Machine-learning estimates for materials that may not exist (not calculations).

According to ML-RPBE, a (120) slab of Zn4Si (I4/m) has a H adsorption energy (RPBE) of 0.30 eV.